Estimates, from a fitted model

ML-estimated formation enthalpy [eV/atom]
Cs₂RbNdF₆ (Fm3̄m): -3.51
Sc₅Ge₃: -0.96
cadmium nitride: 0.25
ZnF₄: -1.47
GeCr₆Te₁₀ (R3̄m): -0.36
S₀.₄₇Ti₂.₅₃O₆: -2.93
K7Cr4Br3O23: -1.47
iron tetrafluoride: -2.03